# ML estimates for known or invented materials

We ran ML-r²SCAN+rVV10 on the Ni(111)/NbC(110) interface (remark: this method failed a lab check) and found that its interface separation energy is 4.41 J/m².
When the Nb(110)/MoSi₂(110) interface is calculated with ML-r²SCAN+rVV10 (remark: this method failed a lab check), the interface separation energy is 4.58 J/m².